Surrogate-model predictions

ML-predicted hybrid DFT (HSE06) predicts that interstitial vanadium complexed with a substitutional Ga impurity at the Al site in alpha-Al2O3 [R-3c, rhombohedral] (remark: shallow levels aren't counted) has a double acceptor level (−/2−) below Ec of 0.4 eV.
ML-hybrid DFT (HSE06) gives the Zr–W complex (Zr_Ga–W_Ga) in monoclinic Ga2O3 (remark: shallow levels aren't counted) a triple donor level (3+/2+) below Ec of 2.14 eV.
ML-hybrid DFT (HSE06) predicts that Ag on Si's site next to C on Si's site in β-Si3N4 [P63/m] (remark: shallow levels aren't counted) has a donor level (+/0) below Ec of 5.32 eV.
ML-hybrid DFT (HSE06) gives the Sn–Si complex (Sn_C–Si_C) in 4H-SiC (remark: shallow levels aren't counted) a donor level (+/0) below Ec of 1.96 eV.